Surrogate-model predictions

SnO2 [P42/mnm], Co migration by the interstitial mechanism, rutile, charge +1
functional: surrogate r2SCAN meta-GGA
migration barrier: 0.43 eV

bixbyite indium oxide [Ia-3], Cr_i migration, singly positive
functional: surrogate r2SCAN meta-GGA
migration barrier: 0.74 eV